To the reader: each result here is what a machine-learned model estimates the named functional would give, not a calculation or measurement. Some random noise has been added.

[ML-estimated r2SCAN] The dopant segregation energy for the Ti2In5/Si(001) interface with substitutional Sb (remark: an idealized interface) is -0.6 eV.
Based on ML-estimated r2SCAN, the interfacial dopant segregation energy for the Te-on-Si substitution located at the SiGe(110)/RhGe (MnP type) boundary (remark: an idealized interface) is estimated at -2.3 eV.
Modelling an extra Ru atom between lattice sites at the interface between HfB2 and Si(001) (remark: an idealized interface) with ML-estimated r2SCAN, one finds that the bulk-to-interface segregation energy is -2.4 eV.
At the ML-estimated r2SCAN level, the dopant segregation energy (best interface site relative to the semiconductor interior, negative if the interface is preferred) for H at an interstitial site sitting between the ZrH film and the Si(110) surface (remark: an idealized interface) is -1.00 eV.
The ML-estimated r2SCAN number for the segregation energy (energy change on moving the dopant from inside the semiconductor to its most stable interface site) of one Bi atom in place of a host Si atom where BaSi6 meets Si(001) (remark: an idealized interface) is about -1.7 eV.
This section concerns Hf5Ge3 (Mn5Si3 type) on Ge(111) with the Zn interstitial at the interface (remark: an idealized interface), whose interfacial dopant segregation energy in ML-estimated r2SCAN is about -1.64 eV.
Evaluating the minimum segregation energy (interface minus semiconductor interior, at the most favourable site) for an extra Zn atom between lattice sites at the HfRu (relaxed from COD 1538250)/Si(001) interface (remark: an idealized interface) with ML-estimated r2SCAN gives about -1.95 eV.
In ML-estimated r2SCAN, the segregation energy (best interface site versus semiconductor bulk, negative values favour pile-up) associated with an interface between amorphous Sn0.6Zn0.4O1.6 and Si(001) containing the In_Si substitutional defect (remark: an idealized interface; a learned potential made the glass) is -0.6 eV.
The entry for an interstitial Zr atom where Ta2Co meets Si(001) (remark: an idealized interface) records the ML-estimated r2SCAN solute segregation energy (energy with the dopant at its preferred interface site less that with it in the semiconductor) as -2.8 eV.
The ML-estimated r2SCAN data give the segregation energy per atom (most stable interface position minus a position inside the semiconductor) for the C interstitial in the interfacial region of PdSi/Ge(001) (remark: an idealized interface) as about -2.5 eV.
Here the solute segregation energy (energy with the dopant at its preferred interface site less that with it in the semiconductor) for Mg on the Ge sublattice at the plane of contact between Y (hcp) and Ge(001) (remark: an idealized interface) is given by ML-estimated r2SCAN as -1.8 eV.
In the case of an interstitial Mn atom at the Si(001) face beneath a layer of ScPd3 (relaxed from COD 1523568) (remark: an idealized interface), the segregation energy per atom (most stable interface position minus a position inside the semiconductor) from ML-estimated r2SCAN is about -1.3 eV.
As for an extra Hf atom between lattice sites at the buried interface of NiSi-covered SiGe(110) (remark: an idealized interface), the bulk-to-interface transfer energy (dopant energy at the best interface site minus that in the semiconductor) with ML-estimated r2SCAN comes out at -2.68 eV.
